Output of a DFT surrogate for known or invented materials

Task: estimate the ML-r²SCAN+rVV10 result for Sb2AsTe [I4/mmm].
Answer: plasma frequency 9.0 eV

Task: estimate the ML-r2SCAN meta-GGA result for PdMgSc₃ [P2₁/m].
Answer: plasma frequency 2.0 eV

Q: What does ML-r2SCAN meta-GGA give for TmGd₂LaO [Pmm2]?
A: The plasma frequency is 2.3 eV.

Q: What does ML-r2SCAN meta-GGA give for NiVB₂ [Pnma]?
A: The plasma frequency is 2.6 eV.

Q: What does ML-r2SCAN meta-GGA give for V6Fe2Co [P21/m]?
A: The plasma frequency is 3.2 eV.

Q: What does ML-r²SCAN+rVV10 give for Ni₂Sb₂Se₅ [P3̄m1]?
A: The plasma frequency is 1.6 eV.

Q: What does ML-r2SCAN meta-GGA give for Ga₈RhSc₂ [P4/mmm]?
A: The plasma frequency is 5.2 eV.

Q: What does ML-r2SCAN meta-GGA give for Zn₄Pt₂Ac [P4₂/mnm]?
A: The plasma frequency is 4.9 eV.

Task: estimate the ML-r2SCAN meta-GGA result for Cu₂AuHf₃ [P3̄m1].
Answer: plasma frequency 3.4 eV

Task: estimate the ML-r2SCAN meta-GGA result for Co₂ZrHf₂ [Immm].
Answer: plasma frequency 3.4 eV

Q: What does ML-r2SCAN meta-GGA give for Rh₂In₃Mn₄Pu₆ [Cmc2₁]?
A: The plasma frequency is 1.3 eV.

Task: estimate the ML-r2SCAN meta-GGA result for InW₄Ta₅ [P4/mmm].
Answer: plasma frequency 4.2 eV

Q: What does ML-r²SCAN+rVV10 give for Sn₃Sb₄ [R3̄m]?
A: The plasma frequency is 5.2 eV.

Task: estimate the ML-r2SCAN meta-GGA result for SrCuIn5 [P4bm].
Answer: plasma frequency 5.3 eV

Q: What does ML-r2SCAN meta-GGA give for Mg₈Y₄Ca₃ [C2/m]?
A: The plasma frequency is 2.7 eV.

Q: What does ML-r2SCAN meta-GGA give for Sn₃AlIr₄Y₂ [P4̄m2]?
A: The plasma frequency is 3.7 eV.

Task: estimate the ML-r2SCAN meta-GGA result for Fe4Ru5Al [R-3m].
Answer: plasma frequency 3.4 eV

Task: estimate the ML-r2SCAN meta-GGA result for RuCoNb [P4̄3m].
Answer: plasma frequency 3.2 eV

Task: estimate the ML-r²SCAN+rVV10 result for Bi₄AuPd₃Sr₂ [P4̄m2].
Answer: plasma frequency 4.0 eV

Task: estimate the ML-r²SCAN+rVV10 result for LiSe2 [C2/m].
Answer: plasma frequency 3.5 eV

Q: What does ML-r2SCAN meta-GGA give for Sr2Ag2ZnIn3 [Cm]?
A: The plasma frequency is 4.1 eV.

Q: What does ML-r2SCAN meta-GGA give for Ca5MgY6 [Immm]?
A: The plasma frequency is 1.8 eV.

Q: What does ML-r2SCAN meta-GGA give for AlRh₆Nb₅ [Immm]?
A: The plasma frequency is 3.6 eV.

Q: What does ML-r2SCAN meta-GGA give for MgNi4Zn3 [I4/mmm]?
A: The plasma frequency is 5.7 eV.